Surrogate-model predictions

crystal  functional  remark  W_sep [J/m²]
cubic HfMo2 (100)/tetragonal barium molybdate (112) interface  ML-estimated r2SCAN+rVV10  this method failed a lab check: work of separation  1.9
rhombohedral aluminum fluoride (10-14)/cubic VFeSb (110) interface  ML-estimated r2SCAN+rVV10  -  0.58
hexagonal PtSn (10-10)/trigonal MgO2H2 (0001) interface  ML-estimated r2SCAN+rVV10  this method failed a lab check: work of separation  0.35
monoclinic titanium monoxide (001)/orthorhombic platinum monogermanide (101) interface  ML-estimated r2SCAN+rVV10  -  2.41
tetragonal NbPd3 (001)/cubic niobium-tin (110) interface  ML-estimated r2SCAN+rVV10  -  4.63
cubic nickel monoaluminide (110)/tetragonal lanthanum copper oxysulfide (001) interface  ML-estimated r2SCAN+rVV10  this method failed a lab check: work of separation  1.71
rhombohedral strontium nitride bromide (10-14)/rhombohedral RbLuS2 (10-14) interface  ML-estimated r2SCAN+rVV10  -  1.2
P6/mmm LaCu2(10-11) on P63/mmc Hf(10-11)  ML-estimated r2SCAN+rVV10  -  2.89
Pnnm PtGe2(110) on R-3m NaHoS2(10-14)  ML-estimated r2SCAN+rVV10  this method failed a lab check: work of separation  0.67
tetragonal CoPt (101)/monoclinic Nb2Se3 (10-1) interface  ML-estimated r2SCAN+rVV10  -  1.33
hexagonal aluminum diboride (10-11)/cubic LaZn (110) interface  ML-estimated r2SCAN+rVV10  -  2.32
aluminum (111) on zinc gallate (001)  ML-estimated r2SCAN+rVV10  this method failed a lab check: a work of adhesion's change between two substrates  1.25